Wherever a method is named below, the value is a machine-learned estimate of what it would give, not a calculation or measurement. Some random noise has been added.

Going by estimated r2SCAN+rVV10, the impurity-modified work of separation for the NiAl(110)/Mo2C(111) (ζ-Fe2N structure) interface with 5.1 H atoms per square nanometre (remark: this method has passed no lab check, and failed one on pairs that react) should be 2.4 J/m².
At the estimated r2SCAN+rVV10 level, the work of adhesion (energy per area to part the interface into relaxed surfaces, leaving the impurity where the energy is lower) for a layer of In(101) on a substrate of Ta-ended Ta2N(0001) (ε-Fe2N structure) with a sheet density of 1.2e15 F atoms per cm² sandwiched between them (remark: this method has passed no lab check, and failed one on pairs that react) is 0.5 J/m².
Checked the estimated r2SCAN+rVV10 interfacial work of separation for the NiAl(110)/α-MoB-type MoB(110) stack with 6.3e14 P atoms per square centimetre between the layers (remark: this method has passed no lab check, and failed one on pairs that react) and got 2.2 J/m2.
The relaxed interfacial work of separation that estimated r2SCAN assigns to an interface holding Mn impurities at 9.3e14 cm⁻² between Pb(111) and HfGeO4(112) (scheelite structure) (remark: not checked against measurements) is 1.1 J/m2.
This section concerns CoAl(110) bonded to rhombohedral MoB2-type MoB2(10-14) with 12.8 P atoms per square nanometre in between (remark: not checked against measurements), whose relaxed work of separation (cost per unit area of detaching the film, with the impurity on the more favourable face) in estimated r2SCAN is about 1.34 J/m².
Estimated work of separation (relaxed, with the impurity staying on whichever surface gives the lower energy) for the Nb(110)/Ta2C(0001) (anti-CdI2 structure) boundary decorated with an amount of Si equivalent to 2/3 ML (remark: this method has passed no lab check, and failed one on pairs that react) (estimated r2SCAN+rVV10): 3.97 J/m².
[estimated r2SCAN] The separation energy per unit area (after relaxation, impurity kept on the side that minimizes the energy) for a layer of Pd(111) on a substrate of BaO-ended BaSnO3(001) (cubic perovskite structure) with 1/3 ML of Cl sandwiched between them (remark: not checked against measurements) is about 0.2 J/m².
Question: For the interface between W(110) and ZrN(001) (rock salt structure) containing 6.0 atoms of S per square nanometre (remark: this method has passed no lab check, and failed one on pairs that react), what is the relaxed separation energy per unit area in estimated r2SCAN+rVV10? Answer: 1.5 J/m2.
Note on Fe(110) on rock salt-type CaO(001) with a sheet density of 7.9e14 Cl atoms per cm² where the two meet (remark: not checked against measurements): interfacial work of separation with estimated r2SCAN is 0.1 J/m².
Estimated r2SCAN+rVV10 | C40-type TaSi2(11-21) coated with Ag(001), with H at 11.3 atoms per nm² at the boundary (remark: this method has passed no lab check, and failed one on pairs that react) | relaxed film-substrate work of separation | about 1.4 J/m²
Within the estimated r2SCAN+rVV10 approximation, the relaxed adhesion energy (work per area to split the interface, minimized over which surface keeps the impurity) for Ta2C(01-11) (anti-CdI2 structure) coated with K(110), with a sheet density of 9.0e14 H atoms per cm² at the boundary (remark: this method has passed no lab check, and failed one on pairs that react) takes the value 1.05 J/m2.
Checked the estimated r2SCAN+rVV10 relaxed separation work for an overlayer of Rh(111) on LaPO4(010) (monazite structure) with 11.6 atoms/nm² of B at the buried interface (remark: this method failed a lab check: a work of adhesion's change between two substrates) and got 0.8 J/m2.
Note that the estimated r2SCAN relaxed interfacial work of separation for an interface holding a sheet density of 3.0e14 B atoms per cm² between Au(111) and Nb-ended NbB2(0001) (aluminium diboride structure) (remark: not checked against measurements) is about 3.51 J/m2.
Applied to Co(0001) on X2 oxyorthosilicate-type Y2SiO5(-111) with S impurities at 5.3e14 cm⁻² trapped beneath the film (remark: this method failed a lab check: a work of adhesion's change between two substrates), estimated r2SCAN+rVV10 gives the separation energy per unit area (after relaxation, impurity kept on the side that minimizes the energy) as 0.75 J/m².
The estimated r2SCAN prediction for the relaxed interfacial work of separation of the Pt(001)/LiTaO3(10-10) (lithium niobate structure) stack with a sheet density of 5.7e14 N atoms per cm² between the layers (remark: not checked against measurements) is 0.2 J/m2.
Going by estimated r2SCAN, the work of separation (relaxed, with the impurity staying on whichever surface gives the lower energy) for Ir(001) on LaAlO3(11-20) (rhombohedral perovskite structure) with H at 1/4 monolayer coverage trapped beneath the film (remark: not checked against measurements) should be 0.9 J/m2.
